| formula | space group | method | highest polar longitudinal optical phonon frequency [cm⁻¹] |
|---|---|---|---|
| Sr2GaN2F | Pnma | ML-r2SCAN meta-GGA | 671 |
| CoFO | No. 60 | ML-r²SCAN+U and HSE06 | 769 |
| Cl2O3RbSY | No. 12 | ML-r²SCAN and r²SCAN+rVV10 | 1126 |
| Fe2VF9 | P-3m1 | ML-r²SCAN+U and HSE06 | 706 |
| AuGaO3 | No. 194 | ML-r2SCAN meta-GGA | 708 |
| BrMg2O4 | No. 9 | ML-r²SCAN+U and HSE06 | 889 |
| Sb2Se5 | No. 12 | ML-r²SCAN and r²SCAN+rVV10 | 251 |
| F10Sr3Zr | No. 63 | ML-r2SCAN meta-GGA | 561 |
| MnV2P6O21 | P-421c | ML-r²SCAN+U and HSE06 | 1312 |
| GaO6PTi | No. 102 | ML-r²SCAN and HSE06 | 954 |
| Mn2Al6RuF27 | P-3m1 | ML-r²SCAN+U and HSE06 | 792 |
| GeHMgNaO4 | No. 19 | ML-r2SCAN meta-GGA | 2854 |
| Cl12F2Fr4GaGe2 | No. 2 | ML-r2SCAN meta-GGA | 490 |
| O24P6SbTa3 | No. 2 | ML-r2SCAN meta-GGA | 1290 |
| Ag2BaCaP2 | No. 2 | ML-r2SCAN meta-GGA | 290 |
| Co2O4Ru | No. 227 | ML-r²SCAN+U and HSE06 | 686 |